Neural-network predictions for real and hypothetical materials

1. Al₀.₅₉Y₀.₂₁Si₀.₁₂Ti₀.₀₈O₁.₆ glass: ML-DFT (r2SCAN) (remark: a learned potential made the glass) predicted bandgap with tail states 3.45 eV
2. Ge₀.₂₇Te₀.₂₆S₀.₂₃Si₀.₁₅Sb₀.₀₉ glass: ML-hybrid DFT (HSE06) (remark: a learned potential made the glass) predicted band gap excluding tail states 1.68 eV
3. amorphous Ga58Al24Y18 oxynitride with 29% N: ML-hybrid DFT (HSE06) (remark: a learned potential made the glass) predicted bandgap with tail states 3.55 eV
4. amorphous Al49Si27Y24 oxide: ML-hybrid DFT (HSE06) (remark: a learned potential made the glass) predicted bandgap with tail states 5.54 eV
5. amorphous Ta59S30Sn11 oxynitride with 38% N: ML-DFT (r2SCAN) (remark: a learned potential made the glass) predicted bandgap with tail states 2.29 eV
6. Se₀.₆Sb₀.₃₃As₀.₀₇ glass: ML-r2SCAN+D3 (remark: a learned potential made the glass) predicted band gap excluding tail states 1.41 eV
7. amorphous Se75Y11Ta9La5 oxide: ML-hybrid DFT (HSE06) (remark: a learned potential made the glass) predicted bandgap with tail states 4.42 eV
8. Ge₀.₈₄Al₀.₁₆Ox glass: ML-DFT (r2SCAN) (remark: a learned potential made the glass) predicted bandgap with tail states 3.67 eV
9. Si₀.₅₇Al₀.₃₄Ta₀.₀₉O₁.₈₈ glass: ML-DFT (r2SCAN) (remark: a learned potential made the glass) predicted bandgap with tail states 4.10 eV
10. amorphous Si56Ta34Sc10 oxynitride with 36% N: ML-hybrid DFT (HSE06) (remark: a learned potential made the glass) predicted bandgap with tail states 3.48 eV
11. Mg₀.₅Al₀.₄Si₀.₁O₁.₃ glass: ML-hybrid DFT (HSE06) (remark: a learned potential made the glass) predicted bandgap with tail states 4.84 eV
12. amorphous Si65Mg31Ti4 oxide: ML-DFT (r2SCAN) (remark: a learned potential made the glass) predicted bandgap with tail states 3.40 eV
13. As₀.₅₃Se₀.₄₇ glass: ML-hybrid DFT (HSE06) (remark: a learned potential made the glass) predicted band gap excluding tail states 2.05 eV
14. Se₀.₅₂Ge₀.₂₄Si₀.₁₉Ga₀.₀₅ glass: ML-hybrid DFT (HSE06) (remark: a learned potential made the glass) predicted band gap excluding tail states 2.10 eV
15. silicon lanthanum oxynitride glass (Si₀.₇La₀.₃O₁.₂₇₈N₀.₃₈₂): ML-DFT (r2SCAN) (remark: a learned potential made the glass) predicted bandgap with tail states 3.48 eV
16. silicon titanium strontium oxynitride glass (Si₀.₈₆Ti₀.₁₁Sr₀.₀₃O₁.₄₀₈N₀.₃₇₄): ML-hybrid DFT (HSE06) (remark: a learned potential made the glass) predicted bandgap with tail states 3.37 eV
17. yttrium silicon aluminum oxynitride glass (Y₀.₄₅Si₀.₃₉Al₀.₁₆O₀.₈₈₃N₀.₅₄₁): ML-hybrid DFT (HSE06) (remark: a learned potential made the glass) predicted bandgap with tail states 4.17 eV
18. amorphous Mg58Al30Ti12 oxide: ML-DFT (r2SCAN) (remark: a learned potential made the glass) predicted bandgap with tail states 3.44 eV
19. As₀.₄₅Ta₀.₂Te₀.₁₉S₀.₁₆ glass: ML-r2SCAN+D3 (remark: a learned potential made the glass) predicted band gap excluding tail states 1.50 eV
20. aluminum silicon yttrium oxynitride glass (Al₀.₄₆Si₀.₃₂Y₀.₂₂O₁.₄N₀.₁₇₃): ML-hybrid DFT (HSE06) (remark: a learned potential made the glass) predicted bandgap with tail states 4.76 eV
21. silicon yttrium magnesium oxynitride glass (Si₀.₆₇Y₀.₃Mg₀.₀₃O₁.₅₁₁N₀.₂₀₆): ML-hybrid DFT (HSE06) (remark: a learned potential made the glass) predicted bandgap with tail states 4.96 eV
22. amorphous As36Al36Mg28 oxide: ML-hybrid DFT (HSE06) (remark: a learned potential made the glass) predicted bandgap with tail states 4.74 eV
23. glassy cesium-antimony (80 at.% Cs and 20 at.% Sb): ML-r2SCAN+D3 (remark: a learned potential made the glass) predicted band gap excluding tail states 1.81 eV
24. amorphous Si39Ca38Mg23 oxide: ML-hybrid DFT (HSE06) (remark: a learned potential made the glass) predicted bandgap with tail states 5.31 eV
25. amorphous Sb67Sc33 oxynitride with 26% N: ML-DFT (r2SCAN) (remark: a learned potential made the glass) predicted bandgap with tail states 2.25 eV
26. Te₀.₃₉Se₀.₂₅Sb₀.₂₃Si₀.₁₃ glass: ML-hybrid DFT (HSE06) (remark: a learned potential made the glass) predicted band gap excluding tail states 1.74 eV
27. silicon aluminum yttrium oxynitride glass (Si₀.₃₉Al₀.₃₉Y₀.₂₂O₁.₂₃₃N₀.₃₀₈): ML-hybrid DFT (HSE06) (remark: a learned potential made the glass) predicted bandgap with tail states 4.57 eV
28. Al₀.₄₉Si₀.₃₁Y₀.₂O₁.₆₆ glass: ML-hybrid DFT (HSE06) (remark: a learned potential made the glass) predicted bandgap with tail states 5.57 eV
29. Te₀.₆₈Si₀.₂₇Ge₀.₀₅ glass: ML-r2SCAN+D3 (remark: a learned potential made the glass) predicted band gap excluding tail states 1.27 eV
30. amorphous Al73Mg27 oxide: ML-hybrid DFT (HSE06) (remark: a learned potential made the glass) predicted bandgap with tail states 4.94 eV
31. amorphous Y74Sc15Si11 oxide: ML-DFT (r2SCAN) (remark: a learned potential made the glass) predicted bandgap with tail states 4.14 eV
32. amorphous Sb22Ge5Te73: ML-r2SCAN+D3 (remark: a learned potential made the glass) predicted band gap excluding tail states 0.87 eV